Surrogate-model predictions

polar orthorhombic HfO2, Re_Hf-Si_Hf complex | estimated HSE06 | stabilization energy of the pair in Re_Hf(-4) + Si_Hf(-2) → Re_Hf–Si_Hf(-6) -0.74 eV
HfZrO4 in Pc, complex of Cd substituting for Zr and substitutional P on the O sublattice, an ordered alloy | estimated HSE06 (remark: shallow levels aren't counted) | transition level above valence band (+3/+1) 2.6 eV
wurtzite GaN in P63mc, oxygen substituting for nitrogen next to an antimony atom occupying a gallium site | ML-HSE06 (remark: shallow levels aren't counted) | thermodynamic charge transition level (+2/+1) from the valence band 2.3 eV
hexagonal La2O3, Ge_La substitution next to P at an O site | estimated HSE06 (remark: shallow levels aren't counted) | E(+2/0) − E_VBM 2.54 eV
fcc Al, O_Al-V_Al pair | surrogate r2SCAN | migration barrier 0.96 eV
crystalline InGaZnO4, with Ga and Zn ordered in rows, La at a site normally held by Ga in the first coordination shell of Be substituting for In | ML-estimated HSE06 (remark: shallow levels aren't counted) | location of ε(0/-1) above the valence band edge 1.07 eV
zinc-blende SiGe in F-43m, H on the Ge sublattice paired with B at a site normally held by Ge at nearest-neighbour distance, an ordered alloy | surrogate HSE06 (remark: shallow levels aren't counted) | 0/-1 level, VBM-referenced 0.02 eV
Si in Fd-3m, Ti interstitial carrying total charge +2, diamond-cubic | ML-predicted HSE06 | energy barrier for diffusion (excluding formation) 1.54 eV
zinc-blende ZnS, Cl on S's site next to Ti on Zn's site | estimated HSE06 | binding energy evaluated at the conduction band's bottom 0.94 eV
ZnTe, In on interstitial sites carrying total charge +1, zinc-blende | ML-predicted HSE06 | activation energy for migration 1.07 eV
alpha-Al2O3 in R-3c, nearest-neighbour pair of the Li_i defect and interstitial O | surrogate HSE06 (remark: shallow levels aren't counted) | distance of the +2/+1 level below the conduction band 7.38 eV
α-quartz SiO2, Br on O's site next to Hf on Si's site | ML-estimated HSE06 (remark: shallow levels aren't counted) | transition level below conduction band (+2/+1) 7.38 eV
rutile TiO2 in P42/mnm, Cr at an interstitial site as a nearest neighbour of Sn at a site normally held by Ti | estimated HSE06 (remark: shallow levels aren't counted) | +4/+3 level relative to the VBM 0.11 eV
monoclinic ZrO2 in P21/c, Cu on Zr's site next to F on O's site | surrogate HSE06 | binding energy, neutral complex from neutral partners 4.82 eV
4H-SiC, substitutional B on the Si site immediately neighbouring the Mg-on-Si substitution | surrogate HSE06 | stabilization energy of the pair in B_Si(-1) + Mg_Si(-2) → B_Si–Mg_Si(-3) -0.86 eV
2H-WS2 in P63/mmc, F_S-Li_i pair | ML-HSE06 | binding energy (positive if they attract) (Fermi level at the valence band's top) -0.42 eV